Values estimated by a neural network for materials that may not exist (not calculations).

At the ML-r²SCAN+rVV10 level, a FeRh(110)/Si(100) stack, fit 3 (remark: this method failed a lab check) shows a work of separation of 3.37 J/m².
At the ML-r²SCAN+rVV10 level, P63/mmc Cd(10-10) on Imma MgB7(010) (remark: this method failed a lab check) shows a work of separation of 1.87 J/m².
At the ML-r²SCAN+rVV10 level, P-4m2 AlInP2(100) [zincblende (110)] on Cmcm BaPdS2(110) (remark: this method failed a lab check) shows a work of separation of 0.66 J/m².
At the ML-r²SCAN+rVV10 level, an Al(111)/HfIr3(100) stack (remark: this method failed a lab check) shows a work of separation of 6.05 J/m².
According to ML-r²SCAN+rVV10, a CaTiO3(100)/BaMg2Sb2(10-11) stack (remark: this method failed a lab check) has a work of separation of 0.74 J/m².
At the ML-r²SCAN+rVV10 level, a NaHoS2(0001)/BaF2(110) stack (remark: this method failed a lab check) shows a work of separation of 0.71 J/m².
At the ML-r²SCAN+rVV10 level, a PbTi3O7(101)/hexagonal MoTe2(0001) stack (remark: this method failed a lab check) shows a work of separation of 0.35 J/m².
According to ML-r²SCAN+rVV10, P63/mmc Lu(10-10) on R-3m RbLuSe2(10-11) (remark: this method failed a lab check) has a work of separation of 0.80 J/m².
According to ML-r²SCAN+rVV10, an YSe(100)/cubic CsPbBr3(100) stack (remark: this method failed a lab check) has a work of separation of 0.77 J/m².
According to ML-r²SCAN+rVV10, a Bi2O2Te(101)/hexagonal MoTe2(0001) stack (remark: this method failed a lab check) has a work of separation of 0.32 J/m².
At the ML-r²SCAN+rVV10 level, an Al(100)/TiS2(0001) stack (remark: this method failed a lab check) shows a work of separation of 0.93 J/m².
At the ML-r²SCAN+rVV10 level, a SrMg2Bi2(0001)/ThTe(110) stack (remark: this method failed a lab check) shows a work of separation of 1.14 J/m².
At the ML-r²SCAN+rVV10 level, a Mg(0001)/YN(100) stack (remark: this method failed a lab check) shows a work of separation of 0.94 J/m².
According to ML-r²SCAN+rVV10, a TaN(11-20) (P-62m)/CoS2(100) stack (remark: this method failed a lab check) has a work of separation of 0.91 J/m².
According to ML-r²SCAN+rVV10, a SnTe(100)/Ar(111) stack (remark: this method failed a lab check) has a work of separation of 0.16 J/m².
According to ML-r²SCAN+rVV10, P63/mmc AuSn(10-11) on Pc Ag2ZnSiS4(010) (remark: this method failed a lab check) has a work of separation of 0.72 J/m².